ML-r²SCAN predicts that Ag₃Al₄Cr₂V₆W (space group No. 2) has an electron-phonon resistivity at 300 K of 83 uOhm cm.
ML-HSE06 gives FeGa₂Se₄ (space group No. 82) an electronic part of the relative permittivity (ε_el) of 6.3.